Surrogate-model predictions

compound	theory	remark	ideal work of separation [J/m²]
GaS(0001) (P63/mmc) grown on RbLaO2(0001) (R-3m)	ML-predicted r2SCAN+rVV10	-	0.21
Al(111) on LaPO4(010) (monazite structure)	ML-predicted r2SCAN+rVV10	this method failed a lab check: a work of adhesion's change between two substrates	0.57
Pnma LaRhO3(110) on R-3 La4Ti3O12(0001)	ML-predicted r2SCAN+rVV10	-	2.7
Pm-3m LaSn3(110) on Pm-3m FeRh(110)	ML-predicted r2SCAN+rVV10	-	2.38
Pnma TiB(210) on Pm-3m RbCaF3(100)	ML-predicted r2SCAN+rVV10	this method failed a lab check: work of separation	1.29
P63/mmc Lu(10-10) on Im-3m W(110)	ML-predicted r2SCAN+rVV10	-	3.92
Pd(001) on top of ScPO4(100)	ML-predicted r2SCAN+rVV10	this method failed a lab check: a work of adhesion's change between two substrates	0.82
PtCoO2(01-12) (R-3m) grown on Sr2ZnN2(110) (I4/mmm)	ML-predicted r2SCAN+rVV10	this method failed a lab check: work of separation	1.52
Ta2GaC(0001) (P63/mmc) grown on BiCuS2(001) (Pnma)	ML-predicted r2SCAN+rVV10	this method failed a lab check: work of separation	3.1
R-3m B13C2(01-12) on I-42d MgGeP2(100)	ML-predicted r2SCAN+rVV10	this method failed a lab check: work of separation	2.51
Co(111) (Fm-3m) grown on Ni3B(001) (Pnma)	ML-predicted r2SCAN+rVV10	-	4.54
ZrN(100) (Fm-3m) grown on Ni2Ge(100) (Pnma)	ML-predicted r2SCAN+rVV10	-	2.59
AgAuF4(110) (I4/mcm) grown on Ga2Se3(010) (Cc)	ML-predicted r2SCAN+rVV10	-	0.79
Pt3Si(110) (C2/m) grown on LuNbO4(110) (C2/c)	ML-predicted r2SCAN+rVV10	this method failed a lab check: work of separation	1.38
IrO2(110) (P42/mnm) grown on Ti6O(0001) (P-31c)	ML-predicted r2SCAN+rVV10	-	6.59
Cu2SiS3(010) (Cc) grown on AlNbO4(110) (C2/m)	ML-predicted r2SCAN+rVV10	-	1.18